Machine-learning estimates, not calculations

Formula	Functional	Remark	Interfacial work of separation [J/m^2]
Cr2AlC (0001) on Cu2GeS3 (010)	ML-predicted r2SCAN+rVV10	this method failed a lab check: work of separation	3.43
TaB2 (10-11) on WN (10-10)	ML-predicted r2SCAN+rVV10	-	1.8
P63mc MgTe(11-20) on R-3c LaAlO3(11-20)	ML-predicted r2SCAN+rVV10	-	0.88
Mn2Au (110) on Nb3Si2 (100)	ML-predicted r2SCAN+rVV10	-	3.05
Pnma LaRhO3(110) on R-3 MgPdF6(01-12)	ML-predicted r2SCAN+rVV10	-	2.58
HfGe2 (010) on Ag2ZnSnS4 (103)	ML-predicted r2SCAN+rVV10	this method failed a lab check: work of separation	1.9
Si (110) on PrAlO3 (01-12)	ML-predicted r2SCAN+rVV10	-	1.62
Cd (0001) bonded to NbSi2 (0001)	ML-predicted r2SCAN+rVV10	this method has passed no lab check, and failed one on pairs that react	1.88
I-42d CuInS2(110) on F-43m ZnSe(110)	ML-predicted r2SCAN+rVV10	-	1.16
SrAg5 (0001) on AlGaN2 (100) [wurtzite (11-20)]	ML-predicted r2SCAN+rVV10	this method failed a lab check: work of separation	1.37
R-3 Mo3Te4(01-12) on I4/m Nb5Te4(100)	ML-predicted r2SCAN+rVV10	-	1.03
LaCuOSe (102) on BaZrO3 (100)	ML-predicted r2SCAN+rVV10	-	0.95
TiGe2 (010) on Ag (100)	ML-predicted r2SCAN+rVV10	-	1.76
C2/m BiS2(10-1) on P-62m SrAs(10-10)	ML-predicted r2SCAN+rVV10	-	1.24
Cmcm NbB(010) on P-6m2 WC(11-20)	ML-predicted r2SCAN+rVV10	-	4.62
P-6m2 MoP(0001) on R-3c InF3(01-12)	ML-predicted r2SCAN+rVV10	this method failed a lab check: work of separation	2.23
Ir2P (100) on Cu (111)	ML-predicted r2SCAN+rVV10	-	4.06
TiSi2 (010) (Cmcm) on Nb3Se4 (11-20)	ML-predicted r2SCAN+rVV10	-	1.96
Ba2ZrS4 (001) on AcOBr (001)	ML-predicted r2SCAN+rVV10	-	0.22
Pb (111) on WC (10-10)	ML-predicted r2SCAN+rVV10	-	1.76
P42/mnm CoGa3(001) on Fm-3m ThSe(100)	ML-predicted r2SCAN+rVV10	-	2.23
YNi2 (100) on Ir3Si4 (100)	ML-predicted r2SCAN+rVV10	-	3.73
Pm-3m TmAu(100) on P-3m1 Ti2O(01-11)	ML-predicted r2SCAN+rVV10	-	2.77
Ni3Se2 (01-12) on NiMnSb (111)	ML-predicted r2SCAN+rVV10	-	2.38
Ta(110) on N-ended TaN(11−21) (ε-TaN structure)	ML-predicted r2SCAN+rVV10	this method has passed no lab check, and failed one on pairs that react	4.57
Fm-3m Pt(111) on Cmcm ZrSi(001)	ML-predicted r2SCAN+rVV10	-	4.72
Pd (001) bonded to diamond-structured C (111)	ML-predicted r2SCAN+rVV10	this method failed its lab check	2.19
Ni3Si (111) on AlN (11-20)	ML-predicted r2SCAN+rVV10	this method failed a lab check: work of separation	2.11
PaN (111) on WTe2 (001)	ML-predicted r2SCAN+rVV10	-	1.98
InAs (100) on Cu2ZnGeTe4 (001)	ML-predicted r2SCAN+rVV10	-	1.12
Cu2O (110) on IrAs3 (110)	ML-predicted r2SCAN+rVV10	-	1.72
F-43m GaP(110) on C2/c ZnSiO3(110)	ML-predicted r2SCAN+rVV10	-	0.5